Machine-learning estimates, not calculations

Calculations on the Be_{i}–H_{i} center in m-HfO2 with surrogate HSE06 hybrid DFT (remark: shallow levels aren't counted) yield a transition level below conduction band (+3/+1) of 2.53 eV.